Estimates, from a fitted model

For each compound: ML-estimated Debye temperature [K]; ML-estimated thermal conductivity [W m⁻¹ K⁻¹]; ML-estimated fusion temperature [K]
P0.05As0.95 is 245, 3.98, 791
Ca3Ho2V2In2O14 is 422, 2.10, 1679
Sr-Ga-Pd compound Sr3Ga4Pd4 is 236, 18.9, 1150
FeF is 376, 7.3, 1302
Mn2Si is 554, 9.2, 1528
Rh0.38Pt0.7Ge (rhodium platinum germanide) is 292, 10.2, 1320
Ag3Cu2O6Sb is 257, 2.07, 1192
HfAu2Si (Fm-3m) is 182, 17.2, 1484